Surrogate-model predictions

Crystal; Method; Remark; Interfacial work of separation [J m⁻²]
P-3m1 PtSe2(0001) on Fm-3m KCl(100); ML-estimated r2SCAN+rVV10; this method failed a lab check: work of separation; 0.26
Fm-3m Ni(100) on R-3m NaHoS2(10-14); ML-estimated r2SCAN+rVV10; this method failed a lab check: work of separation; 1.73
tetragonal CuAlSe2(110) covered by cubic Sc3InN(110); ML-estimated r2SCAN+rVV10; this method failed a lab check: work of separation; 1.78
orthorhombic Ca3SiO(100) covered by cubic Si(110); ML-estimated r2SCAN+rVV10; -; 1.88
Pt3Sn(111)/Ta-terminated CuAl2-structured Ta2B(001) interface; ML-estimated r2SCAN+rVV10; this method has passed no lab check, and failed one on pairs that react; 4.79
AlB2-type YSi2(10-11) covered by hexagonal Re(10-10); ML-estimated r2SCAN+rVV10; -; 3.57
trigonal MgBr2(0001) covered by orthorhombic PtGe2(010); ML-estimated r2SCAN+rVV10; this method failed a lab check: work of separation; 0.22
TiAl(101)/γ-LiAlO2-structured LiAlO2(100) interface; ML-estimated r2SCAN+rVV10; this method failed a lab check: a work of adhesion's change between two substrates; 0.81
orthorhombic CuSbS2(100) covered by L10 NbIr(101); ML-estimated r2SCAN+rVV10; this method failed a lab check: work of separation; 2.58
cubic TaN(100) covered by cubic Mo3Ge(100); ML-estimated r2SCAN+rVV10; -; 3.31
Fd-3m LaRu2(111) on Fm-3m ScB12(111); ML-estimated r2SCAN+rVV10; -; 4.87
delafossite PtCoO2(11-20) covered by cubic MgAg(100); ML-estimated r2SCAN+rVV10; -; 2.97
fcc Cu(100) covered by tetragonal Ta2B(211); ML-estimated r2SCAN+rVV10; -; 3.77
cubic CsAu(110) covered by hexagonal SrAs(10-10); ML-estimated r2SCAN+rVV10; -; 0.72
trigonal Tm2O2S(0001) covered by C15 ScNi2(111); ML-estimated r2SCAN+rVV10; this method failed a lab check: work of separation; 2.32
F-43m CuI(110) on P42/mnm GeO2(110); ML-estimated r2SCAN+rVV10; -; 0.57